Values estimated by a neural network for real and hypothetical materials (not simulated directly):

| crystal | symmetry | theory | estimated band gap E$_{g}$ [eV] |
|---|---|---|---|
| Sr2SnGeN | P21/m | ML-HSE06 | 0.00 |